Surrogate-model predictions for materials that may not exist (not first-principles results):

1. junction between PbSnO3 and Ba0.5Ca0.5ZrO3, (001) orientation, at the in-plane lattice constant of BaSnO3: an ML model of a dielectric-dependent hybrid+SOC (remark: this method failed a lab check) valence band offset E_v(PbSnO3) − E_v(Ba0.5Ca0.5ZrO3) 0.9 eV
2. junction between PbSnO3 and SrHf0.25Sn0.75O3, (001) orientation, at the in-plane lattice constant of SrTiO3: an ML model of a dielectric-dependent hybrid+SOC (remark: this method failed a lab check) valence band offset E_v(PbSnO3) − E_v(SrHf0.25Sn0.75O3) 1.2 eV
3. β-Ga2O3/β-Al1.25Ga0.75O3 on β-Ga2O3(001): an ML model of a dielectric-dependent hybrid+SOC (remark: this method failed a lab check) valence band offset E_v(β-Ga2O3) − E_v(β-Al1.25Ga0.75O3) 0.2 eV
4. junction between β-Al0.75In0.25GaO3 and β-AlGaO3, (−201) orientation, at the in-plane lattice constant of β-Al1.5In0.25Ga0.25O3: an ML model of a dielectric-dependent hybrid+SOC (remark: this method failed a lab check) valence band offset E_v(β-Al0.75In0.25GaO3) − E_v(β-AlGaO3) 0.3 eV